# Machine-learning estimates for materials that may not exist (not simulated directly)

When CaN6Zr5 (space group C2/m, no. 12) is calculated with ML-r2SCAN meta-GGA, the imaginary part of the interband dielectric function at 2 eV is 1.31.